Calculated results with some random noise added

{"formula": "ferroelectric orthorhombic HfO₂", "case": "magnesium–nitrogen complex (Mg_{Hf}–N_{O})", "xc": "approximate HSE", "remark": "the host may rearrange around Mg_Hf–N_O(+5); Mg_Hf–N_O(+5) may not be converged; the host may rearrange around Mg_Hf(0); the host may rearrange around N_O(+5); N_O(+5) may not be converged", "binding energy ((Mg_{Hf}–N_{O})⁵⁺ formed from Mg_{Hf}⁰ + N_{O}⁵⁺, isolated defects minus complex) [eV]": 2.89}